Estimated by a model fitted to DFT

We ran ML-estimated r²SCAN+rVV10 on Ca(111) on ZrSi2(001) (C49 structure) (remark: this method has passed no lab check, and failed one on pairs that react) and found that its ideal work of separation is 1.9 J m⁻².
When the Au(100)/PtAs$_2$(100) interface is calculated with ML-estimated r²SCAN+rVV10 (remark: this method failed a lab check: work of separation), the ideal work of separation is 2.05 J m⁻².
We ran ML-estimated r²SCAN+rVV10 on the ThIr$_5$(10$\bar{1}$0)/Nb$_3$B$_2$(110) interface and found that its ideal work of separation is 5.3 J m⁻².
When Pbcn V2C(110) on I-43d Th3P4(110) is calculated with ML-estimated r²SCAN+rVV10 (remark: this method failed a lab check: work of separation), the ideal work of separation is 3.35 J m⁻².
We ran ML-estimated r²SCAN+rVV10 on the Mg(10$\bar{1}$0)/Cu$_2$GeTe$_3$(010) interface and found that its ideal work of separation is 0.9 J m⁻².
We ran ML-estimated r²SCAN+rVV10 on the Ti(10$\bar{1}$0)/Ba$_2$CaWO$_6$(001) interface (remark: this method failed a lab check: work of separation) and found that its ideal work of separation is 2.61 J m⁻².
When the Cr$_5$B$_3$(112)/Ag$_2$BaS$_2$(0001) interface is calculated with ML-estimated r²SCAN+rVV10 (remark: this method failed a lab check: work of separation), the ideal work of separation is 2.05 J m⁻².
When the monoclinic MoO$_2$(010)/Ti$_2$GaN(0001) interface is calculated with ML-estimated r²SCAN+rVV10, the ideal work of separation is 4.35 J m⁻².
When the ZrRu(110)/LaCuO$_2$(01$\bar{1}$2) interface is calculated with ML-estimated r²SCAN+rVV10 (remark: this method failed a lab check: work of separation), the ideal work of separation is 1.86 J m⁻².
We ran ML-estimated r²SCAN+rVV10 on Ta-terminated tungsten carbide-structured TaN(10$\bar{1}$2) covered by Co(0001) (remark: this method has passed no lab check, and failed one on pairs that react) and found that its ideal work of separation is 4.28 J m⁻².
We ran ML-estimated r²SCAN+rVV10 on the Ag(100)/Cr(100) interface and found that its ideal work of separation is 3.12 J m⁻².
When Cmcm BaPd(010) on P21/m NbSe3(10-1) is calculated with ML-estimated r²SCAN+rVV10, the ideal work of separation is 1.12 J m⁻².
When the In$_2$O$_3$(100)/Bi$_{12}$GeO$_{20}$(100) interface is calculated with ML-estimated r²SCAN+rVV10, the ideal work of separation is 1.25 J m⁻².
We ran ML-estimated r²SCAN+rVV10 on the MgPd(110)/YScO$_3$(100) interface (remark: this method failed a lab check: work of separation) and found that its ideal work of separation is 1.52 J m⁻².
We ran ML-estimated r²SCAN+rVV10 on the IrGe(001)/MgPd(100) interface and found that its ideal work of separation is 2.93 J m⁻².
We ran ML-estimated r²SCAN+rVV10 on the YB$_{12}$(100)/AgScSe$_2$(10$\bar{1}$4) interface (remark: this method failed a lab check: work of separation) and found that its ideal work of separation is 1.13 J m⁻².
When Fm-3m ZrN(100) on P4/mmm NbIr(100) is calculated with ML-estimated r²SCAN+rVV10, the ideal work of separation is 3.4 J m⁻².
When TaB(111) covered by Ti(0001) is calculated with ML-estimated r²SCAN+rVV10 (remark: this method has passed no lab check, and failed one on pairs that react), the ideal work of separation is 5.2 J m⁻².
When the Ge(111)/PdSe(100) interface is calculated with ML-estimated r²SCAN+rVV10, the ideal work of separation is 1.72 J m⁻².
When the Sr$_2$Ta$_2$O$_7$(010)/BiFeO$_3$(11$\bar{2}$0) interface is calculated with ML-estimated r²SCAN+rVV10, the ideal work of separation is 1.35 J m⁻².
When the HfRu(110)/Mo$_2$N(101) interface is calculated with ML-estimated r²SCAN+rVV10, the ideal work of separation is 4.75 J m⁻².
We ran ML-estimated r²SCAN+rVV10 on the ScGe(111)/cubic La(100) interface and found that its ideal work of separation is 1.88 J m⁻².
When the Na$_2$HgO$_2$(110)/La$_4$O$_4$Se$_3$(110) interface is calculated with ML-estimated r²SCAN+rVV10, the ideal work of separation is 0.9 J m⁻².
We ran ML-estimated r²SCAN+rVV10 on the TiTe$_2$(0001)/HoS(100) interface and found that its ideal work of separation is 0.84 J m⁻².
When the Ni$_3$P(110)/CoSn$_2$(100) interface is calculated with ML-estimated r²SCAN+rVV10, the ideal work of separation is 1.81 J m⁻².
We ran ML-estimated r²SCAN+rVV10 on the ZrTe(10$\bar{1}$0)/Ba$_2$PdF$_6$(100) interface (remark: this method failed a lab check: work of separation) and found that its ideal work of separation is 0.71 J m⁻².
We ran ML-estimated r²SCAN+rVV10 on Fm-3m Cu(110) on P4/nmm HfSiS(001) and found that its ideal work of separation is 1.32 J m⁻².
We ran ML-estimated r²SCAN+rVV10 on Sr-terminated SrVO$_3$(001) covered by Pb(001) (remark: this method has passed no lab check, and failed one on pairs that react) and found that its ideal work of separation is 0.59 J m⁻².
When the MnIr(101)/PtF$_4$(010) interface is calculated with ML-estimated r²SCAN+rVV10 (remark: this method failed a lab check: work of separation), the ideal work of separation is 3.79 J m⁻².
We ran ML-estimated r²SCAN+rVV10 on Pnma PtSi(011) on Im-3m Mo(100) and found that its ideal work of separation is 4.37 J m⁻².
When the Ir(110)/Rh$_2$P(110) interface is calculated with ML-estimated r²SCAN+rVV10, the ideal work of separation is 4.71 J m⁻².
When the HfW$_2$(100)/ThSe(100) interface is calculated with ML-estimated r²SCAN+rVV10, the ideal work of separation is 2.54 J m⁻².